- MgCrN2 (P63/mmc): ML-DFT-r2SCAN inverse volume compressibility 239 GPa
- CuBZnS (Cc, monoclinic): ML-DFT-r2SCAN largest energy harvesting figure of merit e_31,f²/ε 1.37 GPa
- AlMn₅La₂Si₂ (P4/mbm, tetragonal): ML-DFT-r2SCAN elastic stiffness C33 119 GPa
- PtRh₂Ir (P4/mmm, tetragonal): ML-DFT-r2SCAN Drude plasma energy (maximum over directions) 7.95 eV
- Al₂Cu₃La (P6/mmm, hexagonal): ML-DFT-r2SCAN imaginary dielectric function ε_2 (interband only) at 1 eV 27.8
- Au₆Pt₆Ca (Immm, orthorhombic): ML-DFT-r2SCAN imaginary dielectric function ε_2 (interband only) at 5 eV 5.52
- RhRuBaGe₂ (I4̄m2, tetragonal): ML-DFT-r2SCAN percentage of solar radiation absorbed by an opaque slab 53.0 %
- Th3Al2Si6Ir (P2/m): ML-DFT-PBEsol cell volume per atom 19.4 Å^3/atom